Estimates from a network trained on simulations for real and hypothetical materials

| Crystal | Symmetry | Theory | Predicted band gap [eV] |
|---|---|---|---|
| BiSb2As3S9 | P2_1 | ML-HSEsol | 2.3 |
| SrCr2(SeO3)4 | P-1 | ML-DFT-HSE06 | 4.6 |
| Ba2AgO6 | P-1 | ML-DFT-HSE06 | 1.4 |
| Cu2BaGe2O7 | Pnma | ML-DFT-HSE06 | 4.1 |
| NaCa6Rh2W6O26 | R-3m | ML-DFT-HSE06 | 0.0 |
| C15H14ClP3O4 | P2_1 | ML-DFT-HSE06 | 4.6 |
| SnSr8S8Cl4 | Cmcm | ML-DFT-HSE06 | 3.1 |
| Ti5HfO6 | P-6 | ML-DFT-HSE06 | 0.0 |
| Ce3LaCaO9 | C2/c | ML-DFT-HSE06 | 3.6 |
| Ba2Mg4Si5Pb2O18 | P-1 | ML-DFT-HSE06 | 5.3 |
| GaCsTe2 | I4/mcm | ML-DD-r²SCANH with spin-orbit coupling | 1.9 |
| C17H12ClFN2O2 | P-1 | ML-DFT-HSE06 | 3.4 |